crystal	symmetry	functional	estimated E_gap [eV]
CaLaB3S7	P2_1	ML-HSE06 hybrid DFT	3.3